Compound	Symmetry	System	Functional	Remark	Result
yttrium monosulfide on a SiGe (110) substrate	-	-	ML-DFT (r2SCAN)	-	energy per unit interface area 0.6 J/m^2
C$_{10}$H$_{18}$O$_{6}$	P2$_{1}$/c, monoclinic	-	ML-r2SCAN+rVV10, without spin-orbit coupling, over all directions	-	electron effective mass m* 4 m0
Sr3V2O8	R-3m	(01-15) surface	ML-r2SCAN+rVV10	-	γ$_{surf}$ 0.9 J/m^2
neodymium vanadate	I4$_{1}$/a, tetragonal	O$_{i}$ defect	ML-r2SCAN with HSE06 band edges	further charges may be stable; 4f levels left out	(0/+1) donor level above the valence band 1.2 eV
SiO$_{2}$/HfO$_{2}$ (amorphous, oxide dipole layer with Sc/Yb = 50/50)	-	-	ML-DFT (r2SCAN)	a learned potential made the glass; this method failed a lab check; the HfO2 is largely crystalline	V$_{th}$ shift -0.18 V
β-AlIn$_{0.25}$Ga$_{0.75}$O$_{3}$/β-Al$_{1.5}$Ga$_{0.5}$O$_{3}$ interface, pseudomorphic on β-Al$_{0.25}$In$_{0.25}$Ga$_{1.5}$O$_{3}$($\bar{2}$01)	-	-	an ML model of a dielectric-dependent hybrid with spin–orbit coupling	this method failed a lab check	electron barrier from β-AlIn$_{0.25}$Ga$_{0.75}$O$_{3}$ into β-Al$_{1.5}$Ga$_{0.5}$O$_{3}$ 0.5 eV
GeLiLuO$_{4}$	Pnma, orthorhombic	-	ML-DFT (r2SCAN)	-	static dielectric constant 11
orthorhombic BeO$_{2}$H$_{2}$ (001) covered by hexagonal ruthenium (0001)	-	-	ML-r2SCAN+rVV10 with HSE06 band edges	this method failed a lab check	electron injection barrier 2.7 eV
AcCdIO$_{6}$	P312, trigonal	V$_{O}^{0}$ defect, O-rich growth conditions	ML-DFT (r2SCAN)	-	formation energy E$_{f}$ 2.1 eV
amorphous Si48Ca43Y9 oxide	-	-	ML-r2SCAN with HSE06's shift	a learned potential made the glass; this method failed a lab check	estimated Tauc gap energy E$_{T}$ 6.3 eV
Li2VF6	C2/m	-	ML-r2SCAN+U	-	electron effective mass m* 17 m0
trigonal MgBe$_{2}$N$_{2}$ (10$\bar{1}$1) covered by cubic actinium (100)	-	-	ML-r2SCAN+rVV10 with HSE06 band edges	this method failed a lab check	electron injection barrier 2.7 eV
Cl$_{3}$La$_{2}$N	Ibam, orthorhombic	(011) surface, from the bulk band edges	ML-hybrid DFT (HSE06)	-	IP 6.4 eV
glassy Sn$_{0.76}$Al$_{0.24}$O$_{1.88}$	-	-	ML-DFT (r2SCAN)	a learned potential made the glass	low-frequency dielectric constant 14
lithium yttrium silver selenide LiY$_{2}$AgSe$_{4}$	P2/m, monoclinic	-	ML-hybrid DFT (HSE06)	-	estimated E$_{gap}$ 2.1 eV
β-In0.25Ga1.75O3/β-AlGaO3 on β-AlIn0.25Ga0.75O3(001)	-	-	an ML model of a dielectric-dependent hybrid with spin–orbit coupling	this method failed a lab check	hole barrier from β-In$_{0.25}$Ga$_{1.75}$O$_{3}$ into β-AlGaO$_{3}$ 0.1 eV
HfGa$_{2}$ on a N-terminated diamond (111) substrate	-	-	ML-r2SCAN with HSE06 band edges	this method failed a lab check	electron injection barrier 1.0 eV
AsMgPSr$_{2}$	Cmc2$_{1}$, orthorhombic	-	ML-DFT (r2SCAN)	-	ε$_{∞}$ (r2SCAN) 7.1
Sr-Pd-Al compound Sr$_{3}$Pd$_{2}$Al$_{2}$	Pbcm, orthorhombic	-	ML-DFT (r2SCAN)	-	E$_{form}$ -0.6 eV atom⁻¹
Tc-Ir-Al compound TcIr$_{2}$Al$_{4}$	R$\bar{3}$m, rhombohedral	(0001) surface	an ML model of the study of adsorption in HSE06 (starting from r2SCAN+rVV10's structures)	-	CO adsorption energy (HSE06) -1.7 eV
copper nickel aluminum oxide Cu$_{5}$NiAl$_{6}$O$_{13}$	P$\bar{6}$m2, hexagonal	-	ML-r2SCAN+U	-	shear modulus G 79 GPa
Cr(BF4)2	C2/c	-	ML-r2SCAN+U	without LO-TO splitting	maximum zone-center phonon frequency (no LO-TO splitting) 1235 cm-1
AlB$_{2}$O$_{6}$Sc	Pc, monoclinic	H$_{i}$ defect	an ML model of the study of a defect (r2SCAN, against HSE06's band edges)	further charges may be stable	defect formation energy E$_{f}$ (E$_{F}$ at midgap, most favorable chemical potentials) 1.6 eV
Cl$_{3}$F$_{3}$K$_{2}$Zr	P$\bar{3}$, trigonal	V$_{Zr}^{0}$ defect, Zr-rich growth conditions	ML-DFT (r2SCAN)	-	formation energy E$_{f}$ 15.0 eV